A fitted model's guesses for real and hypothetical materials

[ML-DFT-r2SCAN] Ta3Sn on In2AsP(110): interface energy = 0.6 J/m²
[ML-DFT-r2SCAN] Y₆InP₂S₃ [P2₁]: bulk modulus = 80 GPa
[ML-r²SCAN+rVV10] TiB(210)–Co(0001) interface (remark: this method failed a lab check): work of separation = 4.4 J/m²
[ML-DFT-r2SCAN] La₂Y₂ScIn₄F (001) [Pm]: adsorption energy of CO by r2SCAN = -1.7 eV
[ML-HSE06 + SOC] In₀.₄₃₇₅Ga₀.₅₆₂₅As₀.₂₅P₀.₇₅/Al₀.₅Ga₀.₅As₀.₇₅Sb₀.₂₅ heterojunction on GaAs(001) (remark: this method failed a lab check): hole barrier from the first layer into the second = -0.5 eV
[ML-DFT-r2SCAN] Rb₃Ba₄S₆N₅O₁₂F₈ [I-4m2]: predicted band gap = 5.7 eV
[ML-DFT-r2SCAN] Nb₆IrAl (312) [Pm-3]: surface energy = 2.6 J/m²
[ML-DFT-r2SCAN] crystalline Al₃Ag/Al₂O₃ stack (remark: a learned potential made the glass): unrelaxed work of separation = 1.7 J/m²
[ML-DFT-r2SCAN] SiO₂/HfO₂ (amorphous, oxide dipole layer with Ti/Sr = 75/25) (remark: a learned potential made the glass; this method failed a lab check; the HfO2 is largely crystalline): threshold shift = -0.39 V
[ML-r²SCAN+rVV10] TaSi₂(10−11)–Mo(110) interface (remark: this method failed a lab check): work of separation = 4.3 J/m²
[ML-DFT-r2SCAN] Sc₁₁GaIn₁₂N₂₄ (11-1) [Pm]: surface energy = 1.4 J/m²
[ML-r²SCAN and r²SCAN+rVV10] ordered Bi₂Te₁.₅Se₁.₅ [R-3m]: static dielectric constant = 65
[ML-DFT-r2SCAN] SrW/ZrO₂ stack (remark: a learned potential made the glass; this method failed a lab check): effective work function = 3.5 eV
[ML-r²SCAN with HSE06 band edges] Rb₂TiMo₃O₁₂ [C2], Mo self-interstitial (remark: further charges may be stable): transition level above valence band (+1/0) = 4.0 eV
[ML-r²SCAN+U] K₂RbNiF₆ [R-3m]: formation energy = -2.6 eV per atom
[ML-DFT-r2SCAN] La₃Cu₂Tl₂ [Cmmm]: bulk modulus = 54 GPa
[ML-r²SCAN+rVV10] SrRh₂Sb [R-3m]: predicted band gap = 0.0 eV
[ML-r²SCAN+rVV10 with HSE06 band edges] Im-3m Li(100) on P63mc AlN(11-20) (remark: this method failed a lab check): electron barrier = 2.4 eV
[ML-r²SCAN with HSE06 band edges] Cr₃Si/c-BN(001) contact (remark: this method failed a lab check): electron barrier = 3.3 eV
[ML-r²SCAN+rVV10 with HSE06 band edges] NaCl-type HoN(100)/hexagonal WSe₂(0001) heterointerface (remark: 4f levels left out): valence offset (film less substrate) = 0.8 eV
[ML-DFT-PBEsol] SrMgHgP₂ (10-1) [P2₁/c]: ionization energy = 3.9 eV
[ML-DFT-r2SCAN] Cs₂TiW₃O₁₂ [P-1]: predicted band gap = 3.2 eV
[ML-r²SCAN+rVV10] CaZrO₃(001)–TiN(001) interface (remark: this method failed a lab check): work of separation = 1.4 J/m²
[ML-DFT-HSE06] B(IO3)F2 [P63]: predicted band gap = 5.9 eV
[ML-DFT-r2SCAN] Tm/CdTe(110) contact: interface energy = -1.9 J/m²
[ML-DFT-r2SCAN] Hf₂TiPd₃ [Cmmm]: formation energy = -0.6 eV per atom
[ML-r²SCAN with HSE06 band edges] Li₂TaNbS₆ [R3], Li-on-Nb antisite (remark: further charges may be stable): transition level above valence band (+1/0) = 0.6 eV
[ML-HSE06 + SOC] AlAs0.25Sb0.75/GaSb on In0.5625Al0.4375As(001) (remark: this method failed a lab check): electron barrier from the first layer into the second = 0.0 eV
[ML-r²SCAN+rVV10] cubic SrSe(100) grown on cubic ScPdSb(110) (remark: this method failed a lab check): work of separation = 0.8 J/m²
[ML-DFT-r2SCAN] PdGeSbO₆ [C2/c]: predicted band gap = 0.4 eV
[ML-DFT-r2SCAN] Sr2MgAl8Zn4Au4 [Pmmm]: shear modulus = 44 GPa
[ML-r²SCAN+rVV10] melt-quenched amorphous antimony-boron-tellurium (62 at.% Sb, 7 at.% B and 31 at.% Te) (remark: a learned potential made the glass): Young's modulus = 27 GPa